Read every value below as a machine-learned estimate of what the stated method would give, not as a calculation or measurement. Some random noise has been added.

Note that the estimated DFT-HSE06 cluster binding energy (isolated neutral vacancy and dopants minus the neutral cluster) for the As2SnV complex in Si-I is 4.5 eV.
The work of separation after relaxation obtained with estimated DFT-r2SCAN for TiN (001) deposited over O at a dose of 1.2e15 cm^-2 on baddeleyite-type HfO2 (111) (remark: not checked against measurements) is 0.4 J m⁻².
What does estimated DFT-HSE06 give for the binding energy (positive = bound) for neutral pair from neutral constituents of a pair made of C at the O position and a vacant O site in rhombohedral LaAlO3 (R-3c)? 3.9 eV.
With estimated DFT-HSE06, the complex binding energy (> 0 is attractive) for neutral defects for Li on Sn's site next to Ti on Sn's site in rutile SnO2 (P42/mnm) is 1.0 eV.
The attachment energy (one extra neutral interstitial joining a neutral cluster, positive if bound) obtained with estimated DFT-HSE06 for a vacant site bordered by four Ga in substitutional positions in α-germanium with Zr at an interstitial site attached is 2.3 eV.
The estimated DFT-r2SCAN result for the interface segregation energy (referenced to the dopant inside the semiconductor, negative if the best interface site attracts it) of Ta at an interstitial site sitting between the Cr3Si film and the Si (001) surface (remark: an idealized interface) is -3.5 eV.
Checked the estimated r2SCAN+rVV10 film-substrate work of separation (including relaxation, with the impurity remaining on the surface where it is more stable) for ReO3 (110) covered first with O at a dose of 1.0e15 cm^-2 and then with Au (111) (remark: this method has passed no lab check, and failed one on pairs that react) and got 0.3 J m⁻².
If estimated DFT-r2SCAN is used for Sn (100) on ZnWO4 (010) with O at 12.0 atoms per nm² trapped beneath the film (remark: not checked against measurements), the resulting relaxed work of separation is 0.1 J m⁻².
Note on the defect in diamond cubic Si made by adding the Au_i defect to a complex of one vacancy and one C on adjoining lattice sites (remark: all defects neutral): interstitial-to-cluster binding energy with estimated DFT-HSE06 is 5.4 eV.
The estimated DFT-HSE06 number for the binding energy (positive if they attract) (between neutral defects) of W at an interstitial site next to a Pd substitutional on Ti in rutile (TiO₂) is 4.77 eV.
For the interfacial work of separation of a layer of Ir (001) on a substrate of TiN (001) with 1.4e15 H atoms per square centimetre sandwiched between them (remark: not checked against measurements), estimated DFT-r2SCAN yields 0.7 J m⁻².
In the case of the vanadium interstitial at the Rh/Ge (110) interface (remark: an idealized interface), the energy of segregation (dopant at the optimal interface site minus dopant in the semiconductor) from estimated DFT-r2SCAN is -3.5 eV.
The estimated DFT-HSE06 result for the E_bind (energy released on pairing) for neutral pair from neutral constituents of a nearest-neighbor B_i–Sr_In pair in CuAu-I ordered In0.5Ga0.5As (#115, ordered alloy phase) is 0.87 eV.
The estimated DFT-HSE06 result for the E_bind for neutral pair from neutral constituents (energy released on pairing) of a substitutional chromium dopant adjacent to the carbon interstitial (Cr(Si)–C(i)) in Si-I is 3.0 eV.
The table lists the estimated DFT-HSE06 cluster binding energy (isolated neutral vacancy and dopants minus the neutral cluster) for the SeMg2V cluster in diamond cubic Si (Fd-3m) as about 6.09 eV.
For a system consisting of an interface holding 8.6e14 atoms/cm² of N between NiAl (110) and rock salt-type TaN (110) (remark: not checked against measurements), the estimated DFT-r2SCAN work of adhesion (energy per area to part the interface into relaxed surfaces, leaving the impurity where the energy is lower) is 1.0 J m⁻².
As for Ni (001) in contact with TiO2-terminated BaTiO3 (001) across an interface containing Ti at 8.8 atoms per nm² (remark: not checked against measurements), the work of separation after relaxation with estimated DFT-r2SCAN comes out at about 3.1 J m⁻².
